Machine-learning estimates, not calculations

formula & space group & case & theory & result \\
\hline
c-indium oxide & - & complex of substitutional Na on the In site and substitutional La on the In site & surrogate DFT-HSE06 & binding energy of the complex (energy cost of separating the pair) for neutral defects 0.6 eV \\
α-gallium nitride & - & complex of the N self-interstitial and substitutional Na on the Ga site & ML-estimated DFT-HSE06 & binding energy of the complex (energy cost of separating the pair) for Na$_{\mathrm{Ga}}^{0}$ + N$_{\mathrm{i}}^{2+}$ → (Na$_{\mathrm{Ga}}$–N$_{\mathrm{i}}$)$^{2+}$ 2.95 eV \\
HfZrO$_4$ (HZO) & Pc & complex of a Hf monovacancy and substitutional Be on the Hf site, chemically ordered alloy & ML-predicted DFT-HSE06 & binding energy of the complex (energy cost of separating the pair) for Be$_{\mathrm{Hf}}^{2-}$ + V$_{\mathrm{Hf}}^{2-}$ → (Be$_{\mathrm{Hf}}$–V$_{\mathrm{Hf}}$)$^{4-}$ 0.53 eV \\
wurtzite zinc oxide & - & complex of an interstitial Cr atom and substitutional Ti on the Zn site & estimated DFT-HSE06 & binding energy of the complex (energy cost of separating the pair) for Ti$_{\mathrm{Zn}}^{2+}$ + Cr$_{\mathrm{i}}^{+}$ → (Ti$_{\mathrm{Zn}}$–Cr$_{\mathrm{i}}$)$^{3+}$ -0.93 eV \\
β-Si3N4 & P63/m & Hf on Si's site next to P on Si's site & ML-predicted DFT-HSE06 & binding energy of the complex (energy cost of separating the pair) for Hf$_{\mathrm{Si}}^{2-}$ + P$_{\mathrm{Si}}^{-}$ → (Hf$_{\mathrm{Si}}$–P$_{\mathrm{Si}}$)$^{3-}$ 1.08 eV \\
θ-alumina & - & complex of an interstitial N atom and an interstitial H atom & ML-estimated DFT-HSE06 & binding energy of the complex (energy cost of separating the pair) for H$_{\mathrm{i}}^{+}$ + N$_{\mathrm{i}}^{-}$ → (H$_{\mathrm{i}}$–N$_{\mathrm{i}}$)$^{0}$ 1.9 eV \\
α-beryllium oxide & - & complex of substitutional F on the O site and substitutional Cu on the Be site & ML-estimated DFT-HSE06 & binding energy of the complex (energy cost of separating the pair) for Fermi energy at the valence band edge -0.36 eV \\
c-boron arsenide & - & complex of a B monovacancy and substitutional F on the As site & ML-DFT-HSE06 & binding energy of the complex (energy cost of separating the pair) for F$_{\mathrm{As}}^{+}$ + V$_{\mathrm{B}}^{-}$ → (F$_{\mathrm{As}}$–V$_{\mathrm{B}}$)$^{0}$ 3.2 eV \\
α-quartz silica & - & complex of substitutional Re on the Si site and substitutional Mg on the Si site & ML-predicted DFT-HSE06 & binding energy of the complex (energy cost of separating the pair) for Mg$_{\mathrm{Si}}^{2-}$ + Re$_{\mathrm{Si}}^{+}$ → (Mg$_{\mathrm{Si}}$–Re$_{\mathrm{Si}}$)$^{-}$ 2.39 eV \\
HfO$_2$ (hafnium oxide) & Pca2$_1$ & complex of an interstitial H atom and an interstitial Fe atom & surrogate DFT-HSE06 & binding energy of the complex (energy cost of separating the pair) for Fermi energy at the conduction band edge 0.31 eV \\
zinc blende silicon carbide & - & complex of substitutional Li on the Si site and substitutional Ge on the C site & estimated DFT-HSE06 & binding energy of the complex (energy cost of separating the pair) for Ge$_{\mathrm{C}}^{0}$ + Li$_{\mathrm{Si}}^{2-}$ → (Ge$_{\mathrm{C}}$–Li$_{\mathrm{Si}}$)$^{2-}$ 0.59 eV \\
β-Ga2O3 & C2/m & Lu on Ga's site next to Mg on Ga's site & estimated DFT-HSE06 & binding energy of the complex (energy cost of separating the pair) for Fermi level at the host's own trapped hole's level 0.22 eV \\
cubic gallium arsenide & - & complex of substitutional In on the Ga site and substitutional Be on the Ga site & surrogate DFT-HSE06 & binding energy of the complex (energy cost of separating the pair) for Fermi energy at the conduction band edge 0.02 eV \\
diamond cubic silicon & Fd$\bar{3}$m & complex of a substitutional Zn atom and a substitutional Au atom & surrogate DFT-HSE06 & binding energy of the complex (energy cost of separating the pair) for Au$_{\mathrm{Si}}^{0}$ + Zn$_{\mathrm{Si}}^{2-}$ → (Au$_{\mathrm{Si}}$–Zn$_{\mathrm{Si}}$)$^{2-}$ 1.12 eV \\
InGaZnO$_4$ (IGZO) & P2/m & complex of substitutional Re on the Ga site and substitutional Al on the Ga site, chemically ordered alloy & ML-estimated DFT-HSE06 & binding energy of the complex (energy cost of separating the pair) for Fermi energy at the conduction band edge 0.04 eV \\
wurtzite aluminum nitride & P6$_3$mc & complex of substitutional Sc on the Al site and substitutional As on the N site & surrogate DFT-HSE06 & binding energy of the complex (energy cost of separating the pair) for As$_{\mathrm{N}}^{3+}$ + Sc$_{\mathrm{Al}}^{0}$ + h⁺ → (As$_{\mathrm{N}}$–Sc$_{\mathrm{Al}}$)$^{4+}$ 0.66 eV \\